Hf3Mo on amorphous HfSiO4 / ML-r2SCAN (remark: a learned potential made the glass; this method failed a lab check) / effective work function 3.92 eV
crystalline V3NbC4 on zirconia / ML-r2SCAN (remark: a learned potential made the glass; this method failed a lab check) / effective work function 4.22 eV
largely disordered HfOs on alumina / ML-r2SCAN (remark: a learned potential made the glass; this method failed a lab check) / effective work function 3.83 eV
AuRu on alumina / ML-r2SCAN (remark: a learned potential made the glass; this method failed a lab check) / effective work function 4.83 eV
Y3Au on zirconia, with 7 O/nm² at the interface / ML-r2SCAN (remark: a learned potential made the glass; this method failed a lab check) / effective work function 3.51 eV
BaTl on zirconia, with 7 O/nm² at the interface / ML-r2SCAN (remark: a learned potential made the glass; this method failed a lab check) / effective work function 3.90 eV
largely disordered PtBa on hafnium oxide / ML-r2SCAN (remark: a learned potential made the glass; this method failed a lab check) / effective work function 3.42 eV
crystalline RuTiC2 on amorphous Al2O3 with 4.5 O/nm² between them / ML-r2SCAN (remark: a learned potential made the glass; this method failed a lab check) / effective work function 4.24 eV
crystalline PdRe on amorphous Al2O3 with 7 O/nm² between them / ML-r2SCAN (remark: a learned potential made the glass; this method failed a lab check) / effective work function 6.09 eV
crystalline CuNbN2 on hafnium oxide, with 2 O/nm² at the interface / ML-r2SCAN (remark: a learned potential made the glass; this method failed a lab check) / effective work function 4.60 eV
crystalline IrNb on amorphous Al2O3 with 4.5 O/nm² between them / ML-r2SCAN (remark: a learned potential made the glass; this method failed a lab check) / effective work function 4.69 eV
crystalline Zr3AlC4 on alumina / ML-r2SCAN (remark: a learned potential made the glass; this method failed a lab check) / effective work function 3.54 eV
largely disordered CrHf on zirconia, with 7 O/nm² at the interface / ML-r2SCAN (remark: a learned potential made the glass; this method failed a lab check) / effective work function 3.53 eV
crystalline CuIr on zirconia, with 7 O/nm² at the interface / ML-r2SCAN (remark: a learned potential made the glass; this method failed a lab check) / effective work function 5.81 eV
crystalline W3AuN4 on zirconia / ML-r2SCAN (remark: a learned potential made the glass; this method failed a lab check) / effective work function 4.43 eV
crystalline Au3HfC4 on alumina, with 2 O/nm² at the interface / ML-r2SCAN (remark: a learned potential made the glass; this method failed a lab check) / effective work function 4.45 eV
HfIn on silica / ML-r2SCAN (remark: a learned potential made the glass; this method failed a lab check) / effective work function 4.10 eV
largely disordered SrTa on hafnium oxide, with 2 O/nm² at the interface / ML-r2SCAN (remark: a learned potential made the glass; this method failed a lab check) / effective work function 3.30 eV
TiPt on silica / ML-r2SCAN (remark: a learned potential made the glass; this method failed a lab check) / effective work function 4.01 eV
Ni3Ru on hafnium oxide, with 4.5 O/nm² at the interface / ML-r2SCAN (remark: a learned potential made the glass; this method failed a lab check) / effective work function 5.07 eV
Sn3Mo on hafnium oxide / ML-r2SCAN (remark: a learned potential made the glass; this method failed a lab check) / effective work function 4.22 eV
Mn3Zr on alumina, with 2 O/nm² at the interface / ML-r2SCAN (remark: a learned potential made the glass; this method failed a lab check) / effective work function 3.85 eV
crystalline zirconium on hafnium silicate / ML-r2SCAN (remark: a learned potential made the glass; this method failed a lab check) / effective work function 3.91 eV
CaRu on silica / ML-r2SCAN (remark: a learned potential made the glass; this method failed a lab check) / effective work function 3.01 eV
AlSi on amorphous Al2O3 with 4.5 O/nm² between them / ML-r2SCAN (remark: a learned potential made the glass; this method failed a lab check) / effective work function 3.77 eV
crystalline PdW on amorphous ZrO2 / ML-r2SCAN (remark: a learned potential made the glass; this method failed a lab check) / effective work function 4.18 eV
MnZn on alumina / ML-r2SCAN (remark: a learned potential made the glass; this method failed a lab check) / effective work function 3.87 eV
crystalline Cr3W on amorphous Al2O3 with 4.5 O/nm² between them / ML-r2SCAN (remark: a learned potential made the glass; this method failed a lab check) / effective work function 4.43 eV
crystalline MoV on hafnium oxide, with 2 O/nm² at the interface / ML-r2SCAN (remark: a learned potential made the glass; this method failed a lab check) / effective work function 3.97 eV
crystalline NbTaC2 on amorphous Al2O3 with 7 O/nm² between them / ML-r2SCAN (remark: a learned potential made the glass; this method failed a lab check) / effective work function 4.53 eV
Pt3Mo on amorphous Al2O3 / ML-r2SCAN (remark: a learned potential made the glass; this method failed a lab check) / effective work function 5.03 eV
crystalline MoSrC2 on alumina, with 7 O/nm² at the interface / ML-r2SCAN (remark: a learned potential made the glass; this method failed a lab check) / effective work function 3.93 eV